Estimated by a model fitted to DFT

| formula | method | remark | interfacial work of separation [J m-2] |
|---|---|---|---|
| I4/mmm Gd2BiO2 (103)/P6_3/mmc Mg (10-10) | surrogate r2SCAN+rVV10 | - | 1.14 |
| Fm-3m Li3Sb (111)/P4/nmm BiOI (001) | surrogate r2SCAN+rVV10 | - | 0.46 |
| Pnma Cd2GeAs4 (001)/P-3m1 Er2O2Se (01-11) | surrogate r2SCAN+rVV10 | - | 0.55 |
| Pnma IrSi(101) on R-3m Y2C(10-14) | surrogate r2SCAN+rVV10 | - | 2.81 |
| Fm-3m Fe3Al(100) on P63/mmc Mg(10-11) | surrogate r2SCAN+rVV10 | - | 2.53 |
| Pm-3m Sc3InN (100)/F-43m TiPtSn (100) | surrogate r2SCAN+rVV10 | this method failed a lab check: work of separation | 2.72 |
| Pbcn FeAl3Si2 (001)/I4/mmm Ca4P2O (101) | surrogate r2SCAN+rVV10 | this method failed a lab check: work of separation | 1.54 |
| Fm-3m LaSe (100)/Pm-3m MgAu (110) | surrogate r2SCAN+rVV10 | - | 1.17 |